Estimates for ideal, clean interfaces

orthorhombic BaGeO3(001) covered by cubic LaPt2(111) was studied in ML-estimated r2SCAN+rVV10 (remark: this method failed a lab check: work of separation), where its separation work equals 1.21 J m⁻².
orthorhombic Bi2GeO5(110) covered by rhombohedral LaCuO3(01-12) was studied in ML-estimated r2SCAN+rVV10 (remark: this method failed a lab check: work of separation), where its separation work equals 1.1 J m⁻².
I4/mmm Gd2BiO2(101) on Pm-3m TiRu(110) was studied in ML-estimated r2SCAN+rVV10, where its separation work equals 2.36 J m⁻².
P63/mmc Ru(0001) on Pm-3m Cu3Au(100) was studied in ML-estimated r2SCAN+rVV10, where its separation work equals 4.07 J m⁻².
Within ML-estimated r2SCAN+rVV10, P63/mmc CaIn2P2(0001) on F-43m GaAs(111)B is found to have a separation work of 1.65 J m⁻².
Im-3m Ta(110) on P42/mnm IrO2(100) was studied in ML-estimated r2SCAN+rVV10, where its separation work equals 5.55 J m⁻².
Within ML-estimated r2SCAN+rVV10, Fm-3m ScS(100) on R-3c Ga2O3(01-12) (remark: this method failed a lab check: work of separation) is found to have a separation work of 1.85 J m⁻².
tetragonal InGaSb2(100) [zincblende (110)] covered by orthorhombic Ag2GeO3(011) was studied in ML-estimated r2SCAN+rVV10, where its separation work equals 1.51 J m⁻².